# Values estimated by a neural network for possibly hypothetical materials (not first-principles results)

ML-r2SCAN+rVV10 with HSE06 band edges run on Pm-3m YAg(110) on Ama2 Sr2GeSe4(010), fit 2 (remark: this method failed a lab check) finished: electron barrier = 0.34 eV
ML-r2SCAN+rVV10 with HSE06 band edges run on Im-3m Na(100)/P-3m1 CaMg2As2(0001) interface, lattice match 2 (remark: this method failed a lab check) finished: electron barrier = 0.56 eV
ML-r2SCAN+rVV10 with HSE06 band edges run on Pnma Ru2Si(100)/I-43d Bi4Si3O12(100) interface, lattice match 3 (remark: this method failed a lab check) finished: electron barrier = 2.37 eV
ML-r2SCAN+rVV10 with HSE06 band edges run on I4/mmm WSi2(110) on Pmn21 Cu2MgSiS4(110) (remark: this method failed a lab check) finished: electron barrier = 1.76 eV
ML-r2SCAN+rVV10 with HSE06 band edges run on Fm-3m ZrN(100)/F-43m LiZnN(110) interface (remark: this method failed a lab check) finished: electron barrier = 0.13 eV
ML-r2SCAN+rVV10 with HSE06 band edges run on P4/mbm YB4(110)/R-3m NaInSe2(10-14) interface (remark: this method failed a lab check) finished: electron barrier = 0.07 eV
ML-r2SCAN+rVV10 with HSE06 band edges run on Pm-3m FeCo(110)/Fm-3m SrS(100) interface (remark: this method failed a lab check) finished: electron barrier = 0.70 eV
ML-r2SCAN+rVV10 with HSE06 band edges run on P6422 TaSi2(10-10)/C2/m In2Ge2O7(111) interface (remark: this method failed a lab check) finished: electron barrier = 0.01 eV
ML-r2SCAN+rVV10 with HSE06 band edges run on Pm-3m TmMg(110) on I41/amd HfSiO4(110) (remark: this method failed a lab check; 4f levels left out) finished: electron barrier = 1.77 eV
ML-r2SCAN+rVV10 with HSE06 band edges run on P63/mmc Ti3Al(10-10)/P213 OsSi(100) interface (remark: this method failed a lab check) finished: electron barrier = 0.65 eV
ML-r2SCAN+rVV10 with HSE06 band edges run on Pm-3m SrTl(110)/C2/c Y2SiO5(20-1) interface (remark: this method failed a lab check) finished: electron barrier = 1.61 eV
ML-r2SCAN+rVV10 with HSE06 band edges run on P-6m2 WN(10-10)/P63/mmc YCuO2(11-22) interface, lattice match 3 (remark: this method failed a lab check) finished: electron barrier = 2.41 eV
ML-r2SCAN+rVV10 with HSE06 band edges run on P-6m2 TaN(10-10)/Pnma NdScO3(101) interface, lattice match 3 (remark: this method failed a lab check; 4f levels left out) finished: electron barrier = 3.06 eV
ML-r2SCAN+rVV10 with HSE06 band edges run on P63/mmc Ti(0001)/Pnnm RuSb2(010) interface (remark: this method failed a lab check) finished: electron barrier = -0.10 eV
ML-r2SCAN+rVV10 with HSE06 band edges run on Fm-3m VN(100)/P-3m1 MgCl2(0001) interface (remark: this method failed a lab check) finished: electron barrier = 1.42 eV
ML-r2SCAN+rVV10 with HSE06 band edges run on Cmcm CaTi2O4(001)/P-3m1 La2O3(0001) interface (remark: this method failed a lab check) finished: electron barrier = 1.09 eV
ML-r2SCAN+rVV10 with HSE06 band edges run on Im-3m K(110)/C2/c Ta2O5(100) interface (remark: this method failed a lab check) finished: electron barrier = 0.19 eV
ML-r2SCAN+rVV10 with HSE06 band edges run on P63/mmc Dy(10-10)/P42/nmc ZrO2(101) interface (remark: this method failed a lab check; 4f levels left out) finished: electron barrier = 0.90 eV
ML-r2SCAN+rVV10 with HSE06 band edges run on I4/mmm NbPd3(001) on I-42d CuAlS2(101) (remark: this method failed a lab check) finished: electron barrier = 1.64 eV
ML-r2SCAN+rVV10 with HSE06 band edges run on R-3m Bi4Se3(0001)/P21/c La2SiO5(010) interface, lattice match 4 (remark: this method failed a lab check) finished: electron barrier = 3.46 eV
ML-r2SCAN+rVV10 with HSE06 band edges run on P63/mmc Cr2AlC(0001) on 6H SiC(0001)B (remark: this method failed a lab check) finished: electron barrier = 0.72 eV
ML-r2SCAN+rVV10 with HSE06 band edges run on P63/mmc Re(0001)/F-43m CdS(100) interface (remark: this method failed a lab check) finished: electron barrier = 0.63 eV
ML-r2SCAN+rVV10 with HSE06 band edges run on I41/amd YSi2(103)/P63mc AlN(10-10) interface (remark: this method failed a lab check) finished: electron barrier = 2.44 eV
ML-r2SCAN+rVV10 with HSE06 band edges run on Pbam Ru5Si3(110)/P-4m2 AlInAs2(100) [zincblende (110)] interface (remark: this method failed a lab check) finished: electron barrier = 0.53 eV
ML-r2SCAN+rVV10 with HSE06 band edges run on P213 CoSi(100)/I-42d ZnCN2(110) interface (remark: this method failed a lab check) finished: electron barrier = 2.71 eV
ML-r2SCAN+rVV10 with HSE06 band edges run on Fm-3m Cu(100)/I-42d AgGaSe2(110) interface (remark: this method failed a lab check) finished: electron barrier = 0.20 eV
ML-r2SCAN+rVV10 with HSE06 band edges run on Pmmn Cu3Al(001)/P3121 S(10-10) interface (remark: this method failed a lab check) finished: electron barrier = 1.29 eV
ML-r2SCAN+rVV10 with HSE06 band edges run on P63/mmc Re(10-10)/R-3 CaMgC2O6(10-14) interface (remark: this method failed a lab check) finished: electron barrier = 2.77 eV
ML-r2SCAN+rVV10 with HSE06 band edges run on P42/mnm IrO2(101) on P63mc ZnS(0001)A (remark: this method failed a lab check) finished: electron barrier = 2.03 eV
ML-r2SCAN+rVV10 with HSE06 band edges run on Fm-3m TaC(100)/P3121 GaPO4(0001) interface, lattice match 2 (remark: this method failed a lab check) finished: electron barrier = 2.22 eV
ML-r2SCAN+rVV10 with HSE06 band edges run on Fm-3m Ag(100)/Fm-3m MnSe(100) interface (remark: this method failed a lab check) finished: electron barrier = 1.17 eV
ML-r2SCAN+rVV10 with HSE06 band edges run on P4/mmm BaNb7O9(001) on P21/c ZrO2(110) (remark: this method failed a lab check) finished: electron barrier = 1.46 eV